Surrogate-model predictions

When a film of Mo₂N(100) (I4₁/amd) on TaB₂(101̄1) (P6/mmm) is calculated with ML-estimated r2SCAN+rVV10, the work of interfacial separation is 3.1 J m-2.
When a film of Cu₃Sn(001) (Pmmn) on TbAs(100) (Fm3̄m) is calculated with ML-estimated r2SCAN+rVV10, the work of interfacial separation is 1.1 J m-2.
When a film of InGaAs₂(100) (P4̄m2) [zincblende (110)] on ZnAl₂O₄(110) (Fd3̄m) is calculated with ML-estimated r2SCAN+rVV10, the work of interfacial separation is 1.1 J m-2.
When a film of InI(010) (Cmcm) on ZrSe₂(0001) (P3̄m1) is calculated with ML-estimated r2SCAN+rVV10, the work of interfacial separation is 0.3 J m-2.
When a film of Co₂FeAl(111) (Fm3̄m) on Pd₃Te₂(110) (Cmcm) is calculated with ML-estimated r2SCAN+rVV10, the work of interfacial separation is 3 J m-2.
When a film of TiC(100) (Fm3̄m) on RbDyS₂(101̄4) (R3̄m) is calculated with ML-estimated r2SCAN+rVV10 (remark: this method failed a lab check: work of separation), the work of interfacial separation is 0.7 J m-2.
When a film of TiC(100) (Fm3̄m) on MgPd(111) (Pm3̄m) is calculated with ML-estimated r2SCAN+rVV10, the work of interfacial separation is 2.1 J m-2.
When a film of LaRu₂(110) (Fd3̄m) on Y₂O₃(110) (Ia3̄) is calculated with ML-estimated r2SCAN+rVV10 (remark: this method failed a lab check: work of separation), the work of interfacial separation is 1.7 J m-2.